The standard ML-estimated volume per atom of U2Pt12As7 is 17.41 Å³.